Neural-network predictions (not simulated directly)

With ML-r²SCAN, we obtain for BiF3 [Pnma] a shear modulus of 36.1 GPa.

With ML-r²SCAN, we obtain for CsUGeO6 [Imma, No. 74] a formation energy of -2.46 eV/atom.

Calculations on Ni4Bi7AsS20 [Fddd, No. 70] with ML-r2SCAN+rVV10 yield an electron effective mass of 1.08 m_e.

Calculations on the (010) face of MgCd2Te3 [Imm2, No. 44] with ML-r2SCAN+rVV10 yield an ionization potential of 5.80 eV.